Values estimated by a neural network for real and hypothetical materials (not first-principles results)

HfMgO5Sr (R3c), substitutional tellurium impurity at the oxygen site by ML-HSE06 (remark: further charges may be stable) => (-/0) charge transition level above the VBM 3.7 eV
CaO6Y2Zr (R3), substitutional magnesium impurity at the yttrium site by ML-r2SCAN with HSE06 band edges (remark: further charges may be stable) => (-/0) charge transition level above the VBM 1.3 eV
CuInTe2 (P-4m2), In on Te's site by ML-r2SCAN with HSE06 band edges (remark: further charges may be stable) => (-/0) charge transition level above the VBM 0.7 eV
GeNaO4Rh (P2_1/m), germanium vacancy by ML-PBE0 (remark: further charges may be stable) => (-/0) charge transition level above the VBM 1.6 eV
O3PdSe (P2_1/m), hydrogen interstitial by ML-r2SCAN+rVV10 with HSE06 band edges (remark: further charges may be stable) => (-/0) charge transition level above the VBM 1.9 eV
O2Pt (Pnnm), substitutional nickel impurity at the platinum site by ML-HSE06 (remark: further charges may be stable) => (-/0) charge transition level above the VBM 0.4 eV
As2Mg (C2/c), magnesium vacancy by ML-r2SCAN with HSE06 band edges (remark: further charges may be stable) => (-/0) charge transition level above the VBM 0.4 eV
Rb3La2PuS6 (C2/m), La vacancy by ML-DD-RSH-CAM (remark: further charges may be stable) => (-/0) charge transition level above the VBM 1.7 eV
Zn3In2Se6 (R3), Sn on In's site by ML-r2SCAN+rVV10 with HSE06 band edges (remark: further charges may be stable) => (-/0) charge transition level above the VBM 1.7 eV
GaN4PZn2 (I-4), substitutional magnesium impurity at the gallium site by ML-r2SCAN with HSE06 band edges (remark: further charges may be stable) => (-/0) charge transition level above the VBM 0.5 eV
ordered MgSiAs1.5P0.5 (C2), substitutional niobium impurity at the silicon site by ML-HSE06 (remark: further charges may be stable) => (-/0) charge transition level above the VBM 1.6 eV
chalcopyrite Ga0.5Al0.5P, substitutional magnesium impurity at the gallium site by ML-r2SCAN+rVV10 with HSE06 band edges (remark: further charges may be stable) => (-/0) charge transition level above the VBM 0.1 eV